Output of a DFT surrogate (not first-principles results):

Crystal; Method; Remark; Result
amorphous Mg33Y30Al23Si14 oxide; ML-HSE06 hybrid DFT; a learned potential made the glass; predicted gap with tail states 5.15 eV
amorphous La76Ga24 oxide; ML-HSE06 hybrid DFT; a learned potential made the glass; predicted gap with tail states 4.71 eV
amorphous Al76Si16Mg8 oxide; ML-r2SCAN meta-GGA; a learned potential made the glass; predicted gap with tail states 4.16 eV
amorphous As60Mg33Y7 oxide; ML-HSE06 hybrid DFT; a learned potential made the glass; predicted gap with tail states 4.61 eV
amorphous Ge0.88Sc0.07Mg0.05O1.915; ML-HSE06 hybrid DFT; a learned potential made the glass; predicted gap with tail states 4.67 eV
amorphous As23Ge6S55Sb16; ML-HSE06 hybrid DFT; a learned potential made the glass; predicted bandgap energy with band tails omitted 2.48 eV
amorphous Ge18S53Si29; ML-r2SCAN+D3; a learned potential made the glass; predicted bandgap energy with band tails omitted 2.11 eV
amorphous As26Ge7Se62Si5; ML-HSE06 hybrid DFT; a learned potential made the glass; predicted bandgap energy with band tails omitted 2.36 eV